Estimates, from a fitted model

For each compound: ML-estimated Debye temperature [K]; ML-estimated melting point [K]; ML-estimated hardness [GPa]; ML-estimated atomic volume Ω [Å³]
Li3TaZn2O6: 470, 1600, 5.5, 9.8
ZrB4C4 (P4_2/n): 930, 2400, 23, 8.6
CuAu2Mn: 220, 1300, 2.3, 15.4
Co2SrO2 (cobalt strontium oxide): 350, 1700, 6.3, 13.5
Zr0.08Ti0.92O2 (zirconium titanium oxide): 680, 1900, 9, 10.8
Nb1.52In1.48 intermetallic: 300, 1700, 3.6, 19.6
Mn3Sr2As2S2: 260, 1600, 3.3, 22
Nd0.551Eu0.029Rh0.36Se2: 230, 1500, 2.7, 22
WO2.36F0.64: 320, 1400, 7.9, 13.5
CdNiSe5 (cadmium nickel selenide): 210, 870, 2.0, 23
Sr7Zr3 intermetallic: 160, 1000, 0.8, 42
YGe3 (yttrium germanide): 330, 1200, 2.8, 19.8
Cr0.8V0.2Sb: 310, 1300, 4.3, 19.9
HfMgPd intermetallic: 230, 1500, 5.2, 18.8
Cd0.96Ga0.04 intermetallic: 190, 560, 0.63, 22
Tl6Si2O13: 290, 1300, 5.0, 13.1
Mo1.6Re3.4Ga3 intermetallic: 360, 1900, 7.1, 14.9
Sr2FeReO6: 400, 1800, 9, 12.3
LaSn1.7Pb1.3 intermetallic: 170, 1200, 1.0, 29
Nb4Mn3Se16: 210, 1200, 2.3, 22
Zn6Ga16Pt7 intermetallic: 270, 1000, 5.1, 16.2
Zr0.0015Cu0.0485Te2.9As1.9: 180, 650, 1.4, 28
Mn2PdRh intermetallic: 350, 1700, 3.2, 14.6
SrSi12Pt4: 300, 1400, 10, 16.5
Ta0.04Pd0.96 intermetallic (Im-3m): 270, 1700, 1.2, 14.9
CrSTa2 (Im-3m): 340, 2100, 9, 15.3
PdRuSn3 intermetallic: 230, 1200, 4.3, 19.9
Li3BiMo4: 280, 1400, 3.5, 16.1
Sr2MgSb2 (strontium magnesium antimonide): 230, 1400, 2.9, 33
LiNi2: 420, 1300, 3.3, 12.0
S3Be2: 490, 1200, 4.3, 15.8
La0.9Y0.1 intermetallic: 150, 1200, 0.50, 37